Machine-learning estimates, not calculations

crystal  method  work of separation [J/m²]
monoclinic Ga2O3(100) grown on monoclinic V2Se9(110)  surrogate r²SCAN+rVV10  0.24